All values below are estimates from a machine-learned model of what the named method would give, not calculations or measurements. Some random noise has been added.

Estimated relaxed work of adhesion for TiN(001) on Ti-ended aluminium diboride-type TiB2(0001) with an amount of C equivalent to 0.18 ML where the two meet (remark: not checked against measurements) (ML-r2SCAN): 2.3 J/m2.
Question: For an empty B lattice site in BN (P63/mmc) after capturing a single Sc interstitial, what is the neutral binding energy (referenced to the two isolated neutral defects, positive if pairing is favoured) in ML-HSE06? Answer: 9.5 eV.
For WSi-ended W5Si3(110) (W5Si3 structure) coated with Ga(010), with 7.0 atoms of N per square nanometre at the boundary (remark: this method has passed no lab check, and failed one on pairs that react), ML-r2SCAN+rVV10 gives the relaxed work of adhesion as 2.2 J/m².
Note that the ML-r2SCAN interfacial work of separation (both surfaces relaxed, impurity retained by the one that binds it more strongly) for Cu(001) on fluorite-type CaF2(111) with 5.2e14 B atoms per square centimetre trapped beneath the film (remark: not checked against measurements) is 0.29 J/m².
Property: work of separation (relaxed, with the impurity staying on whichever surface gives the lower energy); system: the Rh(001)/IrO2(100) (rutile structure) interface with 7.1 atoms/nm² of N (remark: not checked against measurements); ML-r2SCAN value: 1.6 J/m2.
We report the ML-r2SCAN+rVV10 relaxed separation energy per unit area for the Pd(001)-on-ZrO2(101) (tetragonal zirconia structure) interface carrying 9.9e14 Cl atoms per square centimetre (remark: this method failed a lab check: a work of adhesion's change between two substrates) as about 0.57 J/m².
If ML-r2SCAN is used for an interface between NiGe and Si(001) containing one Zn atom in place of a host Si atom (remark: an idealized interface), the resulting segregation energy (final minus initial energy as the dopant leaves the semiconductor interior for the best interface site) is -1.4 eV.
Result for Bi on the Si sublattice at the interface that Si(111) forms with Cr (bcc) (remark: an idealized interface), ML-r2SCAN level, interface segregation energy (lowest-energy interface site minus semiconductor bulk site): -0.82 eV.
Modelling Ga(010) on fluorite-type NiSi2(110) with 5.9e14 atoms/cm² of O where the two meet (remark: this method has passed no lab check, and failed one on pairs that react) with ML-r2SCAN+rVV10, one finds that the relaxed separation energy per unit area is about 1.28 J/m².
Turning to Ge (Fd-3m) containing the N_i defect attached to a complex of one vacancy and one Bi on adjoining lattice sites (remark: all defects neutral), the ML-HSE06 incremental interstitial binding energy amounts to about 3.0 eV.
For the relaxed separation work of Pt(001) on ZrO2(001) (tetragonal zirconia structure) with 1.5 O atoms per square nanometre between them (remark: this method failed a lab check: a work of adhesion's change between two substrates), ML-r2SCAN+rVV10 yields about 1.53 J/m2.
If you need the segregation energy (minimum dopant energy over interface sites minus its energy within the semiconductor) for the LaSn3 (relaxed from COD 5910073)/Si(110) heterointerface hosting Be occupying one Si site (remark: an idealized interface), ML-r2SCAN gives -2.4 eV.
